Output of a DFT surrogate (not first-principles results).

- AsLaMgO₆Sr in R3: ML-DFT (r2SCAN) valence-band hole effective mass 2.50 m_0
- Br₇K₂RbSn₂ in Cc: ML-r2SCAN+rVV10 valence-band hole effective mass 0.319 m_0